Estimates, from a fitted model

Table. ML-estimated energy gap [eV].
Ca1.6Pb0.4FeClO3: 2.00
Sr0.9Ca0.1C2S2N2 (#15): 4.54
TmP2BiO8: 4.38
Al2S0.03Te2.97: 2.00
K2Bi3AgS6: 1.12
K2TiAg2S4: 2.29
Ru0.8Ti0.2S2: 0.65
Cs2Zn2S3: 3.96
ZnTi2H2O6: 3.54
LiS: 2.21
NaTl0.9Pd0.1Se4: 1.56
CsPb0.14Sn0.86I3: 1.27
Zn0.9Ni0.1TaN2: 1.58
Ba4As2O0.9S0.1: 1.07
RuSiSe4: 1.17
RbScSe6P2: 1.88
Cs1.4Rb0.6HfI6: 2.60
NaZn3.95Ca0.05Sb3: 0.35
K2CdSnS4: 2.85
BaCa2N2: 2.06
ErIn3Se1.5S4.5: 1.39
NdBN2: 3.11
KScZn2Se4: 2.07
K3NaSn3S8: 2.70
ZnAl1.94Si0.06Se4: 3.37
Mg0.95Ge0.05O: 7.00
GaSe0.54S0.46: 2.29
Mg3ZnWN4: 2.45
Cs3.6Tl0.4CdBi2Cl12: 3.16
Li2Ca3Se4O12: 5.19
Ca0.94Ba0.06P (#189): 1.16
EuYAg0.92Li0.08Se3: 1.84